| formula | functional | remark | n-type Schottky barrier [eV] |
|---|---|---|---|
| AlSb(001) covered by Pt₃Ga | ML-r2SCAN with HSE06 band edges | this method failed a lab check | 1.04 |
| Si(001) covered by Sc₅Si₃, with segregated F | ML-r2SCAN with HSE06 band edges | this method failed a lab check | 0.16 |
| MgB2 on ZnO(10-10) | ML-r2SCAN with HSE06 band edges | this method failed a lab check | -0.14 |
| β-Ga₂O₃(100) covered by NbGe₂ | ML-r2SCAN with HSE06 band edges | this method failed a lab check | 0.69 |
| 6H-SiC(0001̄) covered by ZrRu | ML-r2SCAN with HSE06 band edges | this method failed a lab check | 1.60 |
| InAs(110) covered by Fe | ML-r2SCAN with HSE06 band edges | this method failed a lab check | -0.51 |
| InAlP₂(110) covered by VGe₂ | ML-r2SCAN with HSE06 band edges | this method failed a lab check | 1.07 |
| c-BN(001) covered by V₃Rh | ML-r2SCAN with HSE06 band edges | this method failed a lab check | 3.34 |
| 3C-SiC(110) covered by HfGe | ML-r2SCAN with HSE06 band edges | this method failed a lab check | 0.44 |
| BP(001) covered by ScNiSi | ML-r2SCAN with HSE06 band edges | this method failed a lab check | 0.96 |
| Ga₂AsSb(001) covered by VSb₂ | ML-r2SCAN with HSE06 band edges | this method failed a lab check | 0.25 |
| TiNi on Ge(001) | ML-r2SCAN with HSE06 band edges | this method failed a lab check | 0.43 |